Surrogate-model predictions

Compound  Theory  Remark  Separation work [J m-2]
Nb2B3(010) [Cmcm] on top of CdSe(10-10) [P63mc]  surrogate r²SCAN+rVV10  this method failed a lab check: work of separation  1.65
LaBi(100) [Fm-3m] on top of IrO2(110) [P42/mnm]  surrogate r²SCAN+rVV10  -  2.78
Pm-3m HoTl(111) on P63/mmc VP(10-10)  surrogate r²SCAN+rVV10  -  2.24
CdF2(110) [Fm-3m] on top of Li2Te(110) [Fm-3m]  surrogate r²SCAN+rVV10  -  1.15